According to ML-HSE06, the (1 1 0) surface of RbGaSnTe4 (P4/nbm) (from the bulk band edges) has an IP of 3.88 eV.
At the ML-r2SCAN+rVV10 level, the (012) surface of BaAg2GeSe2S2 (Fmm2) (from the bulk band edges) shows an IP of 4.60 eV.